Surrogate-model predictions

| crystal | method | remark | ideal work of separation (W_sep) [J m⁻²] |
|---|---|---|---|
| interface between Ni (111) and zabuyelite-structured Li₂CO₃ (001) | ML-r2SCAN+rVV10 | this method failed a lab check: a work of adhesion's change between two substrates | 0.5 |